Surrogate-model predictions

{"compound": "Pt(110) on top of SiS2(110)", "method": "ML-predicted r2SCAN+rVV10", "remark": "this method failed a lab check: work of separation", "work of separation [J/m²]": 1.04}
{"compound": "Sb2Te(0001) on top of CoGa3(111)", "method": "ML-predicted r2SCAN+rVV10", "work of separation [J/m²]": 0.97}